Estimates for ideal, clean interfaces

Crystal & Theory & Remark & W_sep [J m-2] \\
\hline
KBr (110) [Fm-3m]/Ag2GeS3 (100) [Cmc2_1] & estimated r²SCAN+rVV10 & - & 0.27 \\
Fm-3m ScSe(100) on Fm-3m Tl2PtCl6(110) & estimated r²SCAN+rVV10 & this method failed a lab check: work of separation & 1.13 \\